Ru2P on InAlAs2(001); ML-r2SCAN with HSE06 band edges (remark: this method failed a lab check); electron barrier 0.55 eV